ML-r²SCAN+U predicts that K2CuPt2O6 [C2/m] has a shear modulus G of 38.4 GPa.